Pd (100)/GaTe monolayer junction; ML-r2SCAN+rVV10; unrelaxed work of separation 1.57 J/m²
Au (111)/α-In2Se3 monolayer (octahedral In down) junction; ML-r2SCAN+rVV10; unrelaxed work of separation 0.72 J/m²
TaS2/Bi2Te3 monolayer junction; ML-r2SCAN+rVV10; unrelaxed work of separation 0.29 J/m²
monolayer MoSi2N4 on NiAl(110); ML-r2SCAN+rVV10; unrelaxed work of separation 0.33 J/m²